Surrogate-model predictions for materials that may not exist:

formula; symmetry; functional; result
CdCoNi7Pb; P63mc; ML-r2SCAN; estimated electronic band gap 0.00 eV
titanium(III) nitride (TiN); No. 8; ML-r2SCAN; rigidity modulus 191 GPa